A fitted model's guesses for real and hypothetical materials

With ML-HSE06 + SOC, we obtain for the Si0.375Ge0.5625Sn0.0625/Ge0.34375Si0.65625 heterojunction, strained to Ge0.9Sn0.1 (001) (remark: this method failed a lab check) a conduction band discontinuity ΔEc (positive if higher in the second layer) of -0.34 eV.
Calculations on the Cd0.5Zn0.5Se/GaSb0.5625As0.4375 heterojunction, strained to GaAs0.5625Sb0.4375 (001) with ML-HSE06 + SOC (remark: this method failed a lab check) yield a conduction band discontinuity ΔEc (positive if higher in the second layer) of 0.30 eV.
Calculations on the ZnTe0.3125Se0.6875/GaSb0.8125As0.1875 heterojunction, strained to InP (001) with ML-HSE06 + SOC (remark: this method failed a lab check) yield a conduction band discontinuity ΔEc (positive if higher in the second layer) of 0.01 eV.
Calculations on the Ga0.4375Al0.5625As/InAs heterojunction, strained to In0.25Al0.75As0.25Sb0.75 (001) with ML-HSE06 + SOC (remark: this method failed a lab check) yield a conduction band discontinuity ΔEc (positive if higher in the second layer) of -0.71 eV.
With ML-HSE06 + SOC, we obtain for Si0.28125Ge0.71875/Si0.71875Ge0.28125 on Si0.90625Sn0.09375(001) (remark: this method failed a lab check) a conduction band discontinuity ΔEc (positive if higher in the second layer) of -0.33 eV.
Calculations on the GaSb0.5625As0.4375/In0.75Ga0.25As0.0625P0.9375 heterojunction, strained to GaAs (001) with ML-HSE06 + SOC (remark: this method failed a lab check) yield a conduction band discontinuity ΔEc (positive if higher in the second layer) of -0.26 eV.
Calculations on the InAs/In0.4375Ga0.5625As0.125Sb0.875 heterojunction, strained to GaAs0.25Sb0.75 (001) with ML-HSE06 + SOC (remark: this method failed a lab check) yield a conduction band discontinuity ΔEc (positive if higher in the second layer) of 0.72 eV.
With ML-HSE06 + SOC, we obtain for In0.1875Al0.125Ga0.6875As/AlAs0.8125Sb0.1875 on GaAs(001) (remark: this method failed a lab check) a conduction band discontinuity ΔEc (positive if higher in the second layer) of 0.10 eV.
With ML-HSE06 + SOC, we obtain for the GaSb0.625As0.375/AlAs heterojunction, strained to AlAs (001) (remark: this method failed a lab check) a conduction band discontinuity ΔEc (positive if higher in the second layer) of -0.12 eV.
With ML-HSE06 + SOC, we obtain for the Ga0.375Al0.625As/Ga0.75In0.25As heterojunction, strained to InP (001) (remark: this method failed a lab check) a conduction band discontinuity ΔEc (positive if higher in the second layer) of -0.68 eV.
Calculations on In0.375Ga0.625As/In0.8125Ga0.1875P0.4375Sb0.5625 on Zn0.3125Cd0.6875Se(001) with ML-HSE06 + SOC (remark: this method failed a lab check) yield a conduction band discontinuity ΔEc (positive if higher in the second layer) of 0.38 eV.
With ML-HSE06 + SOC, we obtain for the Ga0.9375Al0.0625P/Ga0.875Al0.125As heterojunction, strained to GaAs (110) (remark: this method failed a lab check) a conduction band discontinuity ΔEc (positive if higher in the second layer) of -0.03 eV.
Calculations on the GaP/Mg0.9375Cd0.0625Se heterojunction, strained to GaAs (001) with ML-HSE06 + SOC (remark: this method failed a lab check) yield a conduction band discontinuity ΔEc (positive if higher in the second layer) of 0.27 eV.
Calculations on the ZnTe/In0.9375Al0.0625As0.4375P0.5625 heterojunction, strained to AlSb (110) with ML-HSE06 + SOC (remark: this method failed a lab check) yield a conduction band discontinuity ΔEc (positive if higher in the second layer) of -1.36 eV.
With ML-HSE06 + SOC, we obtain for the ZnTe0.5S0.5/InP0.75As0.25 heterojunction, strained to Ge (110) (remark: this method failed a lab check) a conduction band discontinuity ΔEc (positive if higher in the second layer) of -0.73 eV.
With ML-HSE06 + SOC, we obtain for Al0.1875Ga0.8125N/In0.25Ga0.75N on ZnO(0001) (remark: this method failed a lab check) a conduction band discontinuity ΔEc (positive if higher in the second layer) of -0.81 eV.
With ML-HSE06 + SOC, we obtain for In0.1875Al0.8125As0.375P0.625/In0.5625Al0.125Ga0.3125P on AlAs0.0625P0.9375(110) (remark: this method failed a lab check) a conduction band discontinuity ΔEc (positive if higher in the second layer) of 0.21 eV.
With ML-HSE06 + SOC, we obtain for Al0.6875Ga0.3125As/In0.25Al0.75As on GaAs(001) (remark: this method failed a lab check) a conduction band discontinuity ΔEc (positive if higher in the second layer) of -0.11 eV.
Calculations on Al0.9375Ga0.0625As0.3125P0.6875/Al0.0625Ga0.9375As on Ge(110) with ML-HSE06 + SOC (remark: this method failed a lab check) yield a conduction band discontinuity ΔEc (positive if higher in the second layer) of 0.11 eV.
Calculations on the AlP0.375As0.625/Cd0.6875Hg0.3125S heterojunction, strained to InP (110) with ML-HSE06 + SOC (remark: this method failed a lab check) yield a conduction band discontinuity ΔEc (positive if higher in the second layer) of -0.89 eV.
With ML-HSE06 + SOC, we obtain for the AlSb0.0625As0.9375/In0.0625Al0.4375Ga0.5As0.3125P0.6875 heterojunction, strained to AlAs0.8125P0.1875 (001) (remark: this method failed a lab check) a conduction band discontinuity ΔEc (positive if higher in the second layer) of 0.07 eV.
Calculations on the Al0.375Ga0.625As0.1875Sb0.8125/Cd0.9375Hg0.0625Se heterojunction, strained to InAs (001) with ML-HSE06 + SOC (remark: this method failed a lab check) yield a conduction band discontinuity ΔEc (positive if higher in the second layer) of -0.94 eV.
With ML-HSE06 + SOC, we obtain for the Mg0.8125Zn0.1875Te/MgTe heterojunction, strained to Hg0.625Mg0.375Te (001) (remark: this method failed a lab check) a conduction band discontinuity ΔEc (positive if higher in the second layer) of 0.17 eV.
Calculations on the InP0.4375As0.5625/In0.4375Al0.5625As0.375Sb0.625 heterojunction, strained to GaSb (001) with ML-HSE06 + SOC (remark: this method failed a lab check) yield a conduction band discontinuity ΔEc (positive if higher in the second layer) of 0.83 eV.